{"formula": "Ra3As4O13", "sg": "P-1", "case": "at 300 K", "xc": "ML-DFT (r2SCAN)", "median mean free path (MFP) of heat-conducting phonons [nm]": 5.2}
{"formula": "InGa2S4", "sg": "Imm2", "case": "at 300 K", "xc": "ML-r²SCAN+rVV10", "median mean free path (MFP) of heat-conducting phonons [nm]": 20.7}
{"formula": "BaNiP2O7", "sg": "P-1", "case": "at 300 K", "xc": "ML-r²SCAN+U", "median mean free path (MFP) of heat-conducting phonons [nm]": 18.5}
{"formula": "K3MoO3F3", "sg": "R3", "case": "at 300 K", "xc": "ML-DFT (r2SCAN)", "median mean free path (MFP) of heat-conducting phonons [nm]": 9.4}
{"formula": "Ca(N3)2", "sg": "Fddd", "case": "at 300 K", "xc": "ML-DFT (r2SCAN)", "median mean free path (MFP) of heat-conducting phonons [nm]": 7.1}
{"formula": "ZnPbO3", "sg": "R-3", "case": "at 300 K", "xc": "ML-DFT (r2SCAN)", "median mean free path (MFP) of heat-conducting phonons [nm]": 33.4}
{"formula": "GeLa4Te7", "sg": "P-3m1", "case": "at 300 K", "xc": "ML-r²SCAN+rVV10", "median mean free path (MFP) of heat-conducting phonons [nm]": 9.1}
{"formula": "Be4SSe3", "sg": "R3m", "case": "at 300 K", "xc": "ML-r²SCAN+rVV10", "median mean free path (MFP) of heat-conducting phonons [nm]": 181}
{"formula": "Zn2Zr2Se6", "sg": "R-3", "case": "at 300 K", "xc": "ML-r²SCAN+rVV10", "median mean free path (MFP) of heat-conducting phonons [nm]": 15.9}
{"formula": "LaZr2MoO6", "sg": "P2", "case": "at 300 K", "xc": "ML-DFT (r2SCAN)", "median mean free path (MFP) of heat-conducting phonons [nm]": 57}
{"formula": "MgAl4O7", "sg": "Pmn21", "case": "at 300 K", "xc": "ML-DFT (r2SCAN)", "median mean free path (MFP) of heat-conducting phonons [nm]": 30.5}
{"formula": "ZrGe2O6", "sg": "C2/c", "case": "at 300 K", "xc": "ML-DFT (r2SCAN)", "median mean free path (MFP) of heat-conducting phonons [nm]": 14.7}